{"compound": "Sc2S3 (scandium sulfide)", "space_group": "R-3m, #166", "system": "S vacancy (V_S) diffusion, ion charge: -2, path: the easiest", "method": "ML-r2SCAN+rVV10 on a learned potential's paths", "diffusion barrier [eV]": 1.44}
{"compound": "CuO", "space_group": "Fm-3m", "system": "Cu migration by the vacancy mechanism, charge: 2, path: the easiest", "method": "ML-HSE06 on a learned potential's paths", "diffusion barrier [eV]": 0.93}
{"compound": "CuV3O8 (copper vanadium oxide)", "space_group": "Cm, #8", "system": "O vacancy (Vac_O) diffusion, path: the easiest", "method": "ML-r2SCAN on a learned potential's paths", "diffusion barrier [eV]": 0.51}
{"compound": "YVS3 (yttrium vanadium sulfide)", "space_group": "Pnma, #62", "system": "interstitial vanadium diffusion, ion charge: 3, path: the easiest", "method": "ML-r2SCAN+rVV10 on a learned potential's paths", "diffusion barrier [eV]": 0.84}
{"compound": "BeO (beryllium oxide)", "space_group": "F-43m, #216", "system": "O vacancy (V_O) diffusion, ion charge: -2, path: the easiest", "method": "ML-HSE06 on a learned potential's paths", "diffusion barrier [eV]": 2.58}
{"compound": "Si2Ge", "space_group": "Pm-3m, #221", "system": "Si vacancy (V_Si) diffusion, path: the easiest", "method": "ML-r2SCAN on a learned potential's paths", "diffusion barrier [eV]": 0.45}
{"compound": "Ca2MnSn2O8 (calcium manganese tin oxide)", "space_group": "C2/c, #15", "system": "Ca vacancy (V_Ca) diffusion, ion charge: 2, path: the easiest", "method": "ML-r2SCAN+U on a learned potential's paths", "diffusion barrier [eV]": 1.37}
{"compound": "Mg3Al2 intermetallic", "space_group": "P4132, #213", "system": "Mg vacancy (V_Mg) diffusion, path: the easiest", "method": "ML-r2SCAN on a learned potential's paths", "diffusion barrier [eV]": 0.42}
{"compound": "L12 Pd3Ni", "system": "Pd vacancy (V_Pd) diffusion, path: the easiest", "method": "ML-r2SCAN on a learned potential's paths", "diffusion barrier [eV]": 0.78}
{"compound": "MgTiO3", "space_group": "R-3", "system": "Mg migration by the interstitial mechanism, charge: 2, path: the easiest", "method": "ML-HSE06 on a learned potential's paths", "diffusion barrier [eV]": 2.13}
{"compound": "Y5AuTe4", "space_group": "P-1", "system": "Y migration by the interstitial mechanism, path: the easiest", "method": "ML-r2SCAN on a learned potential's paths", "diffusion barrier [eV]": 1.18}
{"compound": "La6In2Ga9Si (lanthanum indium gallium silicide)", "space_group": "P-3m1, #164", "system": "La vacancy (V_La) diffusion, path: the easiest", "method": "ML-r2SCAN on a learned potential's paths", "diffusion barrier [eV]": 1.80}
{"compound": "SnGe2Sb6Te12", "space_group": "C2, #5", "system": "Sn vacancy (V_Sn) diffusion, ion charge: 2, path: the easiest", "method": "ML-r2SCAN+rVV10 on a learned potential's paths", "diffusion barrier [eV]": 1.73}
{"compound": "Y8Sn5Ge (yttrium tin germanide)", "space_group": "I-4, #82", "system": "interstitial Y diffusion, path: the easiest", "method": "ML-r2SCAN on a learned potential's paths", "diffusion barrier [eV]": 0.98}
{"compound": "CsRbTe (cesium rubidium telluride)", "space_group": "P-62m, #189", "system": "interstitial Cs diffusion, ion charge: 3, path: the easiest", "method": "ML-HSE06 on a learned potential's paths", "diffusion barrier [eV]": 0.13}
{"compound": "Na2O2 (sodium oxide)", "space_group": "P63/mmc, #194", "system": "interstitial Na diffusion, ion charge: 1, path: the easiest", "method": "ML-r2SCAN on a learned potential's paths", "diffusion barrier [eV]": 0.24}
{"compound": "hexagonal close-packed W", "system": "interstitial W diffusion, path: the easiest", "method": "ML-r2SCAN on a learned potential's paths", "diffusion barrier [eV]": 0.28}
{"compound": "LuRu3B2 (lutetium ruthenium boride)", "space_group": "P6/mmm, #191", "system": "interstitial B diffusion, path: the easiest", "method": "ML-r2SCAN on a learned potential's paths", "diffusion barrier [eV]": 1.15}
{"compound": "Pb4ZrSn3O12 (lead zirconium tin oxide)", "space_group": "I4mm, #107", "system": "interstitial Pb diffusion, ion charge: 2, path: the easiest", "method": "ML-r2SCAN on a learned potential's paths", "diffusion barrier [eV]": 0.17}
{"compound": "Zn4Te3Se", "space_group": "P-43m, #215", "system": "Zn vacancy (V_Zn) diffusion, ion charge: 2, path: the easiest", "method": "ML-HSE06 on a learned potential's paths", "diffusion barrier [eV]": 1.16}
{"compound": "Ba2IrGa7", "space_group": "P2/m", "system": "Ir migration by the vacancy mechanism, path: the easiest", "method": "ML-r2SCAN on a learned potential's paths", "diffusion barrier [eV]": 2.03}
{"compound": "Cd3Be2TeS4", "space_group": "I-4m2, #119", "system": "Cd vacancy (V_Cd) diffusion, ion charge: 2, path: the easiest", "method": "ML-r2SCAN+rVV10 on a learned potential's paths", "diffusion barrier [eV]": 0.68}
{"compound": "Zn6PdO8 (zinc palladium oxide)", "space_group": "Fm-3m, #225", "system": "interstitial Zn diffusion, ion charge: 2, path: the easiest", "method": "ML-r2SCAN on a learned potential's paths", "diffusion barrier [eV]": 1.01}
{"compound": "BaCe2MnS5", "space_group": "I4/mcm", "system": "S migration by the vacancy mechanism, charge: -2, path: the easiest", "method": "ML-HSE06 on a learned potential's paths", "diffusion barrier [eV]": 0.75}